Machine-learning estimates (not first-principles results)

## Ti2ZnPd4 (Cmcm), (010) surface
ML-r2SCAN results
work function: 4.4 eV

## Zn3SnBi5 (P2/m), (013) surface
ML-r2SCAN results
work function: 4.1 eV